A fitted model's guesses for possibly hypothetical materials.

At the ML-HSE06 + spin-orbit coupling level, an AlAs₁₋ₓSbₓ (x = 0.8125)/InAs₁₋ₓPₓ (x = 0.3125) heterostructure grown on AlSb(001) (remark: this method failed a lab check) shows an Ec(InAs₀.₆₈₇₅P₀.₃₁₂₅) - Ec(AlAs₀.₁₈₇₅Sb₀.₈₁₂₅) of -1.16 eV.

According to ML-HSE06 + spin-orbit coupling, a ZnS₁₋ₓTeₓ (x = 0.125)/InₓAl₁₋ₓP (x = 0.5625) heterostructure grown on Ge(110) (remark: this method failed a lab check) has an Ec(In₀.₅₆₂₅Al₀.₄₃₇₅P) - Ec(ZnS₀.₈₇₅Te₀.₁₂₅) of 0.15 eV.

At the ML-HSE06 + spin-orbit coupling level, an InₓGa₁₋ₓP (x = 0.1875)/AlₓGa₁₋ₓAs (x = 0.8125) heterostructure grown on GaAs(001) (remark: this method failed a lab check) shows an Ec(Al₀.₈₁₂₅Ga₀.₁₈₇₅As) - Ec(In₀.₁₈₇₅Ga₀.₈₁₂₅P) of 0.01 eV.

According to ML-HSE06 + spin-orbit coupling, a Si₁₋ₓGeₓ (x = 0.1875)/Si₁₋ₓGeₓ (x = 0.25) heterostructure grown on Si₀.₀₆₂₅Ge₀.₉₃₇₅(001) (remark: this method failed a lab check) has an Ec(Si₀.₇₅Ge₀.₂₅) - Ec(Si₀.₈₁₂₅Ge₀.₁₈₇₅) of 0.05 eV.